ML-r2SCAN+rVV10 predicts that monolayer PdSe2 on CoSi2(111) has a unrelaxed work of separation of 2.07 J/m².
ML-r2SCAN+rVV10 gives single-layer gallium selenide in contact with antimony(01-12) a unrelaxed work of separation of 0.29 J/m².
ML-r2SCAN+rVV10 gives monolayer GeS on As(0001) a unrelaxed work of separation of 0.32 J/m².
ML-r2SCAN+rVV10 gives monolayer Sb2Te3 on Pb(111) a unrelaxed work of separation of 0.45 J/m².
ML-r2SCAN+rVV10 gives monolayer MoSSe (S side down) on Tl(0001) a unrelaxed work of separation of 0.53 J/m².
ML-r2SCAN+rVV10 predicts that monolayer PbI2 on Ag(100) has a unrelaxed work of separation of 0.40 J/m².
ML-r2SCAN+rVV10 gives single-layer zirconium nitride chloride in contact with graphite a unrelaxed work of separation of 0.29 J/m².
ML-r2SCAN+rVV10 predicts that monolayer WSi2N4 on Rh(111) has a unrelaxed work of separation of 0.54 J/m².
ML-r2SCAN+rVV10 gives single-layer zirconium trisulfide in contact with niobium(110) a unrelaxed work of separation of 5.96 J/m².
ML-r2SCAN+rVV10 gives monolayer PdS2 on Re(0001) a unrelaxed work of separation of 3.47 J/m².
ML-r2SCAN+rVV10 gives single-layer bismuth oxybromide in contact with nickel ditelluride a unrelaxed work of separation of 0.24 J/m².
ML-r2SCAN+rVV10 predicts that single-layer MoSSe (Se side down) in contact with cadmium(10-10) has a unrelaxed work of separation of 0.43 J/m².
ML-r2SCAN+rVV10 gives single-layer h-BN in contact with antimony(01-12) a unrelaxed work of separation of 0.29 J/m².
ML-r2SCAN+rVV10 predicts that single-layer bismuth oxyiodide in contact with arsenic(0001) has a unrelaxed work of separation of 0.23 J/m².
ML-r2SCAN+rVV10 predicts that monolayer PdS2 on ZrSiSe has a unrelaxed work of separation of 0.28 J/m².
ML-r2SCAN+rVV10 predicts that single-layer MoSSe (Se side down) in contact with PtTe has a unrelaxed work of separation of 0.34 J/m².
ML-r2SCAN+rVV10 gives single-layer gallium telluride in contact with silver(100) a unrelaxed work of separation of 0.63 J/m².
ML-r2SCAN+rVV10 predicts that single-layer titanium trisulfide in contact with iridium(110) has a unrelaxed work of separation of 3.06 J/m².
ML-r2SCAN+rVV10 predicts that single-layer molybdenum ditelluride in contact with platinum(111) has a unrelaxed work of separation of 1.41 J/m².
ML-r2SCAN+rVV10 predicts that single-layer tin selenide in contact with silver(100) has a unrelaxed work of separation of 0.89 J/m².
ML-r2SCAN+rVV10 predicts that single-layer arsenene in contact with gold(111) has a unrelaxed work of separation of 0.85 J/m².
ML-r2SCAN+rVV10 predicts that single-layer titanium trisulfide in contact with zinc(0001) has a unrelaxed work of separation of 0.50 J/m².
ML-r2SCAN+rVV10 gives single-layer arsenene in contact with zirconium(0001) a unrelaxed work of separation of 4.05 J/m².
ML-r2SCAN+rVV10 predicts that single-layer phosphorene in contact with Pt₃Sn(111) has a unrelaxed work of separation of 2.09 J/m².